amorphous Au55P45 oxide | ML-r²SCAN+rVV10 (remark: a learned potential made the glass) | ρ: 5.68 g/cm3
monoclinic CaSiO₃ (P2₁/c, #14), Gd substitutional on Ca, at the allowed chemical potentials that minimize its formation energy | ML-r²SCAN with HSE06 band edges (remark: further charges may be stable) | defect formation energy with EF halfway between the VBM and CBM: -1.15 eV
triclinic KTlRe₂O₈ (P1, #1) | ML-DFT (r2SCAN) | shear modulus μ: 8.2 GPa
tetragonal Na₂AgAsS₄ (I-4, #82) | ML-r²SCAN+rVV10 (remark: without LO-TO splitting) | highest optical phonon frequency at Γ: 395 1/cm
glassy Si₀.₅₈Sr₀.₂₅K₀.₁₇Ox | ML-DFT (r2SCAN) (remark: a learned potential made the glass) | static dielectric constant ε0: 7.32
monoclinic KYGeS₄ (P2₁, #4) | ML-r²SCAN+rVV10 | shear modulus μ: 16.9 GPa
4H-SiC/amorphous Si₀.₇Al₀.₃O₁.₃₅N₀.₃₄ interface | ML-r²SCAN with hybrid band edges (remark: a learned potential made the glass; this method failed a lab check) | CBM of Si₀.₇Al₀.₃O₁.₃₅N₀.₃₄ relative to 4H-SiC: 2.08 eV
triclinic SrCa₂TiFeO₆ (P-1, #2) | ML-PBE0 | ΔHf: -2.85 eV atom⁻¹
amorphous Si63Ti20Al11Ta6 oxide | an ML model of a learned potential | ρ: 2.73 g/cm3
4H-SiC/amorphous Si₀.₆Be₀.₄O₀.₉₇As₀.₄₂ interface | ML-r²SCAN with hybrid band edges (remark: a learned potential made the glass; this method failed a lab check) | CBM of Si₀.₆Be₀.₄O₀.₉₇As₀.₄₂ relative to 4H-SiC: 1.76 eV
tetragonal NdCo₂La₂ (I4/mmm, #139) | ML-DFT (r2SCAN) | bulk modulus: 43.9 GPa
Al6Cd3Si2Sn3N16 (P-1) | ML-r²SCAN and r²SCAN+rVV10 | high-frequency dielectric constant: 5.40
Ga(010) on orthorhombic perovskite-structured LaGaO₃(120) | ML-r²SCAN+rVV10 (remark: this method failed a lab check) | interface separation energy: 1.10 J m⁻²
Be in Cu at 700 K | ML-DFT (r2SCAN) | free energy change per solute atom on segregation from the bulk to grain boundaries: -0.40 eV
tetragonal Ag₂MgSiSe₄ (I-4, #82) | ML-G0W0 with spin-orbit coupling | predicted band gap Eg: 2.46 eV
tetragonal Ce₂EuCu₁₃Ag₃O₁₃ (I4/mmm, #139) | ML-r²SCAN+U | ΔHf: -1.22 eV atom⁻¹
Zn2Ti3Nb2N4 (R-3m), (0001) surface | ML-RPBE | DFT-RPBE CO adsorption energy: -0.23 eV
monolayer GaTe on graphite | ML-r²SCAN+rVV10 with HSE06 band edges (remark: this method failed a lab check) | electron injection barrier: 1.05 eV
orthorhombic La₂HfGa₄O₁₀ (Cmc2₁, #36), neutral vacancy on the O sublattice, at the O-rich extreme | ML-r²SCAN+U | defect formation enthalpy ΔHf: 4.12 eV
amorphous SiO₂/HfO₂ gate stack with 75% Sc–25% La oxide dipole layer | ML-DFT (r2SCAN) (remark: a learned potential made the glass; this method failed a lab check; the HfO2 is largely crystalline) | change in threshold voltage: -0.282 V
cubic Si₃PH₆ (I2₁3, #199) | ML-DFT (r2SCAN) | ΔHf: -0.08 eV atom⁻¹
glassy Si₀.₅₃La₀.₂₃Sr₀.₁₈Zr₀.₀₆Ox | ML-DFT (r2SCAN) (remark: a learned potential made the glass) | static dielectric constant ε0: 11.1
glassy Mg-Si-O-N (cation ratio Mg:Si = 71:29, N/(N+O) = 0.48) | ML-r²SCAN with HSE06's shift (remark: a learned potential made the glass; this method failed a lab check) | predicted band gap energy by the Tauc method: 3.82 eV
orthorhombic Sr₂Os₂Pt (Immm, #71) | ML-DFT (r2SCAN) | bulk modulus: 96 GPa
tetragonal Y₈Zn₂InAg (I4/mmm, #139), neutral vacancy on the Y sublattice, at the Y-rich extreme | ML-DFT (r2SCAN) | defect formation enthalpy ΔHf: 1.47 eV
amorphous Ba46Ca30B24 oxynitride with 11% N | ML-r²SCAN+rVV10 (remark: a learned potential made the glass) | formation energy E_f: -2.76 eV atom⁻¹
cubic HgF₂(111)/hexagonal MgO(0001)A heterojunction | ML-r²SCAN+rVV10 with HSE06 band edges | VBM of HgF₂ relative to MgO: -0.65 eV
amorphous Sn38In34Zn28 oxide | ML-r²SCAN+rVV10 (remark: a learned potential made the glass) | ρ: 6.52 g/cm3
RbF (P63/mmc), (10-11) surface, from the bulk band edges | ML-DFT (r2SCAN) | ionisation energy: 5.91 eV
TiO₂(100) (P4₂/mnm)/cubic SnF₃(100) heterojunction | ML-r²SCAN+rVV10 with HSE06 band edges | VBM of TiO₂ relative to SnF₃: -0.23 eV
β-Al₁.₂₅In₀.₂₅Ga₀.₅O₃/β-(AlₓGa₁₋ₓ)₂O₃ (x = 0.125) heterojunction on a (−201) β-In₀.₂₅Ga₁.₇₅O₃ substrate | an ML model of a dielectric-dependent hybrid + spin-orbit coupling (remark: this method failed a lab check) | CBM of β-Al₀.₂₅Ga₁.₇₅O₃ relative to β-Al₁.₂₅In₀.₂₅Ga₀.₅O₃: -0.62 eV
La4Ni2Sn5 (C2/m) | ML-DFT (r2SCAN) | predicted band gap Eg: 0.00 eV